Properties predicted by machine learning (not calculations)

Sr2SnSe4 (space group P21/m) | ML-r2SCAN + spin-orbit coupling | r2SCAN gap with the coupling: 1.5 eV
orthorhombic BaSr$_{3}$Cu$_{2}$P$_{4}$Pd$_{2}$ (space group Cmcm) | ML-r²SCAN | states at Fermi level: 0.34 per eV per atom
rhombohedral ordered K$_{2.5}$Li$_{0.5}$Sb (space group R-3m) | ML-r2SCAN+rVV10 | electron mass (in the ab plane): 0.22 m_e
monoclinic PS(012) slab (space group P2$_{1}$/c) | ML-r2SCAN+rVV10 | tensile surface stress averaged over directions: 0.0 N/m
Sr2Ag5PtAu4 (space group P1) | ML-r²SCAN | lowest plasmon: 8 eV
rhombohedral NdSeF (space group R-3c) | ML-r²SCAN | electron mass (in the ab plane): 0.6 m_e
monoclinic Ca$_{2}$CeThN$_{4}$ (space group P2/m) | ML-r2SCAN+rVV10 shifted to the HSE06 gap | birefringence at long wavelengths: 0.26
tetragonal ordered Mg$_{0.5}$Zn$_{0.5}$F$_{2}$ (space group I4$_{1}$/amd) | ML-r2SCAN shifted to the HSE06 gap | refractive index at 589 nm (along c): 1.5
tetragonal ThAg$_{2}$ (space group I4/mmm) | ML-r²SCAN | reflectance (dip in reflectance): 52 %
Ba6Ti8Co2Cu5Ir2 (space group Pnma) | ML-r²SCAN | resistivity times mean free path: 41 ×10⁻¹⁶ Ω m²
monoclinic IrIn$_{6}$Bi (space group C2/m) | ML-r²SCAN | lowest plasmon: 12 eV
cubic ordered CoAl$_{0.5}$In$_{0.5}$(111) slab (space group Fm-3m) | ML-r²SCAN | tensile surface stress averaged over directions: 1.5 N/m
tetragonal SrBi$_{2}$Y$_{2}$O$_{7}$ (space group P4$_{2}$/mnm) | ML-HSE | density: 6.6 g/cm³
monoclinic NbSSeI$_{2}$ (space group C2/m) | ML-r2SCAN+D4 | density: 5.1 g/cm³
rhombohedral Ca$_{2}$La$_{7}$Cr$_{2}$Se$_{4}$S$_{3}$ (space group R3m) | ML-r2SCAN+rVV10 | interband ε2 (3 eV): 5.0
rhombohedral LiTaF$_{6}$ (space group R-3), N at the F position (N$_\text{F}$) | ML-HSE (remark: further charges may be stable) | transition level below conduction band (0/-1): 3.4 eV